Estimated by a model fitted to DFT

| crystal | space group | system | method | result |
|---|---|---|---|---|
| 4H-SiC | - | defect pair of a Be-for-C substitution and a H-for-C substitution | estimated HSE06 hybrid DFT | association energy for EF at the CBM (positive = bound) -0.58 eV |
| monoclinic HfO₂ | - | defect pair of a B-for-Hf substitution and a Sc-for-Hf substitution | estimated HSE06 hybrid DFT | association energy for B(Hf)• + Sc(Hf)× → (B(Hf)-Sc(Hf))• (positive = bound) 1.16 eV |
| alpha-Al₂O₃ | R3̄c, rhombohedral | defect pair of the Be interstitial and the N interstitial | estimated HSE06 hybrid DFT | association energy for Beᵢ•• + Nᵢ× → (Beᵢ-Nᵢ)•• (positive = bound) 0.62 eV |